Machine-learning estimates, not calculations

- α-Al2O3 (R-3c), interstitial F next to interstitial O: ML-DFT-HSE06 Eb for neutral pair from neutral constituents (energy released on pairing) 0.76 eV